These calculated values have been blurred a little, so none is exact

Formula, Symmetry, Case, Method, Remark, Result
bixbyite In2O3, Ia-3, Al on In's site next to C on O's site, approximate HSE06, -, transition level below conduction band (+4/+2) 0.42 eV
rutile SnO2, P42/mnm, Zn on Sn's site next to Zn on Sn's site, approximate HSE06, -, binding energy (positive if they attract) (Zn_Sn(-2) + Zn_Sn(-1) → Zn_Sn–Zn_Sn(-3)) -0.17 eV
Y3Al5O12, Ia-3d, "S migration by the interstitial mechanism, garnet, charge +2", approximate r²SCAN, -, migration barrier (in all three dimensions) 1.12 eV
carbon, "Fd-3m, No. 227", As-S pair (As_C–S_C), approximate HSE06, As_C–S_C(0) has rearranged away from the named sites; the host may rearrange around As_C–S_C(0), binding energy (positive if they attract) (As_C(0) + S_C(0) → As_C–S_C(0)) 3.01 eV
zincblende gallium phosphide, "F-43m, No. 216", Cd-Zn pair (Cd_Ga–Zn_Ga), approximate HSE06, -, binding energy (positive if they attract) (Cd_Ga(-1) + Zn_Ga(-1) + 2 h⁺ → Cd_Ga–Zn_Ga(0)) -0.48 eV
wurtzite aluminum nitride, -, Mg-vacancy pair (Mg_Al–V_Al), approximate HSE06, Mg_Al–v_Al can rearrange into a lower defect, transition level above valence band (-2/-3) 2.87 eV
2H-tungsten diselenide, "P63/mmc, No. 194", Nb-vacancy pair (Nb_W–V_W), approximate HSE06, -, binding energy (positive if they attract) (between neutral defects) 1.07 eV
HfZrO4, Pc, "Ga on Hf's site next to Ti on Hf's site, an ordered alloy", approximate HSE06, -, binding energy (positive if they attract) (Ga_Hf(-1) + Ti_Hf(-2) → Ga_Hf–Ti_Hf(-3)) 0.23 eV